ML-r2SCAN gives a (001) slab of FeNOTi [P4/mmm, tetragonal] a work function of 3.30 eV.

ML-r2SCAN gives a (001) slab of AgCuPd₅ [P4/nmm, tetragonal] a work function of 4.75 eV.

ML-r2SCAN+rVV10 predicts that the (100) surface of Ba4As [Fdd2] has a work function of 2.33 eV.

ML-r2SCAN+rVV10 predicts that a (100) slab of Be₄Te₁₆Tm₁₁ [P4/mmm, tetragonal] has a work function of 3.55 eV.

ML-r2SCAN gives a (001) slab of C₂V₅ [C2/m, monoclinic] a work function of 4.16 eV.

ML-r2SCAN predicts that a (111) slab of Au₂IrN₃Zr₉ [Pm3̄m, cubic] has a work function of 4.15 eV.

ML-r2SCAN predicts that the (112) surface of MgPd6Sb [P4/mmm] has a work function of 4.64 eV.

ML-r2SCAN+rVV10 predicts that a (112̄0) slab of Sb₇Sr₃ [P6₃/mcm, hexagonal] has a work function of 3.60 eV.